Estimates from a network trained on simulations (not simulated directly):

We ran ML-DFT-PBEsol on monoclinic Ag2Ca5Sn5 (space group C2/m, #12) and found that its electron-phonon resistivity at 300 K is 42 μΩ-cm. When tetragonal MnNi2Sc (space group I4/mmm, #139) is calculated with ML-DFT-PBEsol, the electron-phonon resistivity at 300 K is 12 μΩ-cm. When monoclinic C9N3O8Ta5Ti15 (space group C2, #5) is calculated with ML-DFT-r2SCAN, the electron-phonon resistivity at 300 K is 58 μΩ-cm. When cubic S8Si4Ta2Ti11 (space group Pm-3m, #221) is calculated with ML-PBEsol + SOC, the electron-phonon resistivity at 300 K is 56 μΩ-cm. When hexagonal Cd6La2Sn3 (space group P-62m, #189) is calculated with ML-PBEsol + SOC, the electron-phonon resistivity at 300 K is 85 μΩ-cm. When rhombohedral CEr4P3S3Y4 (space group R3, #146) is calculated with ML-DFT-r2SCAN, the electron-phonon resistivity at 300 K is 25 μΩ-cm. When cubic Ge4Ni3SiV (space group Fm-3m, #225) is calculated with ML-DFT-PBEsol, the electron-phonon resistivity at 300 K is 44 μΩ-cm. When Y5FeRu (space group Cc) is calculated with ML-DFT-r2SCAN, the electron-phonon resistivity at 300 K is 194 μΩ-cm. We ran ML-DFT-r2SCAN on cubic Cu2InMg (space group Fm-3m, #225) and found that its electron-phonon resistivity at 300 K is 5 μΩ-cm. When hexagonal SiSn2 (space group P6222, #180) is calculated with ML-PBEsol + SOC, the electron-phonon resistivity at 300 K is 23 μΩ-cm. When hexagonal BaCdPd5Tc2 (space group P63/mmc, #194) is calculated with ML-DFT-r2SCAN, the electron-phonon resistivity at 300 K is 59 μΩ-cm. We ran ML-PBEsol + SOC on Cr2Pd3Pt3 (space group Pm-3m) and found that its electron-phonon resistivity at 300 K is 28 μΩ-cm.